Here, La3MnBi5As3 has an ML-estimated P-wave velocity of 3.06 km/s.